ML-r²SCAN+U predicts that calcium rhenium oxide (CaReO4) (R-3m) has a maximum spin moment within an atomic sphere of 0.38 μ_B.